Neural-network predictions for possibly hypothetical materials (not simulated directly):

At the ML-r2SCAN+rVV10 with HSE06 band edges level, MoS2(0001) (P63/mmc) covered by Al2Ge2O7(11-1) (C2/c) shows a valence offset (film less substrate) of -3.29 eV.

At the ML-r2SCAN level, an isolated Mn solute atom in Ag (elemental silver) (space group No. 139) shows a heat of solution from its element of 0.16 eV.

At the ML-r2SCAN level, the point defect V_Ni^0 in ZnInNiPt (space group No. 22) (nickel-rich environment) shows a formation energy of 0.23 eV.

At the ML-r2SCAN+rVV10 level, Cs5MgBe4P5Se17 (space group No. 19) shows an estimated band gap of 2.26 eV.

At the ML-r2SCAN level, the (103) surface of ZnInSbTe (space group Pca21) shows an ionization energy of 5.01 eV.

At the ML-r2SCAN level, Hf4Si2Pb7O19 (space group No. 198) shows a bulk modulus of 72 GPa.

According to ML-r2SCAN with HSE06 band edges, Ga-site vanadium in ordered In0.125Ga0.875N (space group No. 8) (remark: further charges may be stable) has a transition level above valence band (+1/0) of 2.05 eV.

According to ML-r2SCAN, quasi-harmonic to first order, YbB3O6 (space group No. 29) has a mean linear thermal expansion at 300 K by r2SCAN of 5.5 10⁻⁶/K.

At the ML-r2SCAN level, the (10-2) Be2ReTcN6 surface (space group No. 11) shows an ionization energy of 5.82 eV.

At the ML-r2SCAN with HSE06's shift level, a-Si-Y-O (cation ratio Si:Y = 73:27) (remark: a learned potential made the glass; this method failed a lab check) shows an estimated Tauc gap of 6.58 eV.

At the ML-r2SCAN level, the (10-10) CsCr3S3 surface (space group No. 176) shows an ionization energy of 2.99 eV.

At the ML-r2SCAN+rVV10 level, amorphous silicon-tellurium-selenium (30 at.% Si, 4 at.% Te and 66 at.% Se) (remark: a learned potential made the glass) shows a density of 3.39 g/cm³.

According to ML-r2SCAN+U, Ce2AlVO6 (space group No. 15) has a hole mass of 16.4 m_e.

According to ML-r2SCAN, IrGa on Ge(110) has an interface energy of 0.57 J/m².

According to ML-r2SCAN, NaBiZn2F8 (space group No. 139) has a mean electron effective mass of 1.05 m_e.

At the ML-r2SCAN+rVV10 level, Fm-3m Xe(100) on I-42d CuInTe2(110) (remark: this method failed a lab check) shows a work of separation of 0.14 J/m².

According to ML-r2SCAN, nickel-cobalt-strontium-phosphorus metallic glass (37 at.% Ni, 16 at.% Co, 12 at.% Sr and 35 at.% P) (remark: a learned potential made the glass) has a density of 5.87 g/cm³.

According to ML-HSE06, MgZrO3 (magnesium zirconium trioxide) (space group No. 161) has an electronic permittivity of 3.78.

According to ML-r2SCAN, Y2Ru3Ga (space group No. 166) has a shear modulus of 46.7 GPa.

At the ML-r2SCAN level, the (110) surface of KSrSb (space group F-43m) shows a surface energy of 0.40 J/m2.

According to ML-r2SCAN, Ga7InAs8 (space group F-43m) has a mean linear thermal expansion at 300 K of 6.6 ppm/K.

At the ML-r2SCAN+rVV10 level, CaF2(110) (Fm-3m) deposited on MnGa(001) (P4/mmm) (remark: this method failed a lab check) shows a work of separation of 0.90 J/m².

At the ML-r2SCAN level, TeGa5Sn (space group No. 129) shows a formation energy of 0.04 eV/atom.

At the ML-r2SCAN level, the (0001) BaMnIrO6 surface (space group No. 149) shows an ionization energy of 2.93 eV.

According to ML-DD-r2SCANH with spin-orbit coupling, Hf3Sc3BiO13 (space group No. 2) has an estimated band gap of 4.07 eV.

At the ML-r2SCAN level, Au and Ca on each other's sites in Ca3Au2 (space group R-3) (charge: 0) shows an energy to exchange two nearby atoms of 1.80 eV.

At the ML model of a dielectric-dependent hybrid with spin–orbit coupling level, the β-(AlxGa1−x)2O3 (x = 0.125)/β-Al0.75In0.5Ga0.75O3 heterojunction grown on β-Al1.25In0.25Ga0.5O3(001) (remark: this method failed a lab check) shows a hole barrier from the first layer into the second of -0.17 eV.

According to ML-HSE06, the (001) MgGa2SnN4 surface (space group No. 121) (from the bulk band edges) has an ionization energy of 5.49 eV.

At the ML-r2SCAN level, Al4In2Ga (space group No. 139) shows a plasma frequency of 8.30 eV.

According to ML-r2SCAN, MnFe8Cu3 (space group No. 47) has a bulk modulus of 152 GPa.

At the ML-r2SCAN level, Er4InS2 (space group Cmcm) shows a shear modulus of 41.2 GPa.

According to ML-r2SCAN+rVV10 with HSE06 band edges, Pmn21 Te2SO7(010) on I4/mmm Ba2SnO4(001) has a valence offset (film less substrate) of -3.44 eV.